Properties predicted by machine learning for materials that may not exist.

ML-r2SCAN with HSE06's shift predicts that amorphous Ge42Sb12Te39Se7 (remark: a learned potential made the glass; this method failed a lab check) has a predicted optical band gap (Tauc) of 0.40 eV. ML-PBE0 gives a magnesium dopant on an aluminum site (Mg_Al) in Al2O3 (space group R-3c) (remark: further charges may be stable) an ε(0/-) − Ev of 1.24 eV. ML-r2SCAN predicts that the InP (110)–Ru2P interface has an interface energy per unit area of 0.75 J/m^2. ML-HSE06 gives Na3KSe2 (space group R-3c) a predicted Eg of 2.87 eV. ML-HSE06 gives amorphous Si88Ta12 oxynitride with 7% N (remark: a learned potential made the glass) a predicted energy gap including band tails of 4.29 eV. ML-r2SCAN+rVV10 predicts that the Na (110)/B2O3 (01−11) interface (remark: this method failed a lab check) has a work of separation (WoS) of 0.27 J/m^2. ML-r2SCAN gives Ga5TiO9F (space group C2/m) a ΔHf of -2.38 eV/atom. ML-r2SCAN+rVV10 predicts that Na2Tl2CoH14Ir (space group Fdd2) has a compression modulus of 26.5 GPa. ML-r2SCAN+rVV10 with HSE06 band edges predicts that cubic MgS (100)/cubic CuCl (110), lattice match 2 has a valence band discontinuity ΔEv (positive if higher in the film) of -0.76 eV. ML-r2SCAN predicts that Be6SiAs4N (space group C2/m) has a conduction-band effective mass of 0.38 m_0. ML-PBEsol gives NaCa2Hf5Al6C10(10-12) (space group P-3m1) an electron work function of 3.42 eV. ML-r2SCAN with HSE06 band edges predicts that Pd3B on BP(001) (remark: this method failed a lab check) has an electron Schottky barrier of 1.32 eV. ML-r2SCAN+U predicts that TiVZn3O8 (space group P21/m) (evaluated at temperature T = 300 K) has a monoisotopic lattice thermal conductivity of 2.14 W/m-K. an ML model of a dielectric-dependent hybrid + spin-orbit coupling predicts that a LaLuO3/BaZrO3 heterostructure, (001) orientation, at the in-plane lattice constant of Sr0.5Pb0.5Hf0.75Sn0.25O3 (remark: this method failed a lab check) has a valence band discontinuity ΔEv (positive if higher in the first layer) of 0.74 eV. ML-r2SCAN gives Li4Pd3Ga (space group I-42m) a resistivity ρ at 300 K of 8.3 uOhm cm. ML-r2SCAN gives Zn9HgRh3Pb5(1 0 1) (space group P21) an electron work function of 4.17 eV. ML-RPBE predicts that KLu2GaTe2S3(4 0 -1) (space group C2) has an adsorption energy of atomic oxygen at the GGA-RPBE level of 0.60 eV. ML-r2SCAN predicts that Co2ZnGe2(1 0 1) (space group Pmma) has a surface formation energy of 1.48 J/m^2. ML-r2SCAN gives BaPt4O8 (space group R-3m) a G of 33.1 GPa. ML-r2SCAN+rVV10 with HSE06 band edges gives monolayer GaTe on a Td-MoTe2 electrode (remark: this method failed a lab check) an electron Schottky barrier of 1.21 eV. ML-r2SCAN gives Cs3Al2H9(10-11) (space group P63/mmc) a VBM depth below vacuum of 4.27 eV. ML-HSE06 + spin-orbit coupling gives an In0.625Ga0.375As0.6875P0.3125/CdS heterostructure, (001) orientation, at the in-plane lattice constant of InP (remark: this method failed a lab check) a conduction band discontinuity ΔEc (positive if higher in the second layer) of 0.01 eV. ML-r2SCAN predicts that Si at infinite dilution in fcc Pt has a solution enthalpy referenced to the pure solute element of -1.40 eV. ML-r2SCAN+rVV10 predicts that bilayer MgGa2Te4 (remark: this method failed a lab check) has an interlayer separation energy of 0.243 J/m^2. ML-DD-r2SCANH with spin-orbit coupling gives AgWO3Br (space group P-6) a predicted Eg of 3.35 eV. ML-r2SCAN gives Y2MgSnC(1 1 1) (space group P4/mmm) an electron work function of 3.54 eV. ML-r2SCAN+rVV10 predicts that trirutile Bi2MgO6 (100) on top of cubic ScPdSb (110) (remark: this method failed a lab check) has a work of interfacial separation of 3.81 J/m^2. ML-r2SCAN gives GdFe3O6 (space group Pc) a predicted Eg of 1.15 eV. ML-r2SCAN gives SrAgInF6 (space group P42nm) a mh* of 8.4 m_0. ML-r2SCAN gives YTiGe3 (space group P63/mmc) an unscreened plasma frequency of 2.87 eV. ML-r2SCAN+rVV10 predicts that Mo9O23F8 (space group Pc) has a compression modulus of 37.3 GPa. ML-r2SCAN+rVV10 predicts that Ag(111) on LiGaO2(100) (β-NaFeO2 structure) (remark: this method failed a lab check) has a work of separation (WoS) of 1.28 J/m^2.